Machine-learning estimates for real and hypothetical materials:

[ML-r²SCAN] amorphous HfO2–largely disordered IrLu interface (remark: a learned potential made the glass): rigid work of separation = 4.39 J m⁻²
[ML-r2SCAN+rVV10] amorphous 38.9La2O3·61.1ZrO2 (remark: a learned potential made the glass): elastic modulus (E) = 99 GPa
[ML-r2SCAN with HSE06's shift] a-(Ta2O5)0.76(Ga2O3)0.24 (remark: a learned potential made the glass; this method failed a lab check): predicted Tauc optical gap = 4.77 eV
[ML-r²SCAN] V6GaAl2 (space group #2), (100) facet: E_surf = 2.13 J m⁻²
[ML-r²SCAN] ScSbSe3 (space group #11), (001) facet: ionization potential = 5.59 eV
[ML-r²SCAN] Y6Zn5Si (space group Cmmm): shear elastic modulus = 40.6 GPa
[ML-HSE06 + spin-orbit coupling] InAsP (P content 87.5%)/AlAsSb (Sb content 6.25%) heterojunction (substrate: Al0.8125Ga0.1875As(001)) (remark: this method failed a lab check): VBO (first layer relative to the second layer) = 0.19 eV
[ML-r2SCAN+rVV10] R-3m PtCoO2(01-12) on P3221 SiO2(10-10) (remark: this method failed a lab check): interface separation energy = 2.49 J m⁻²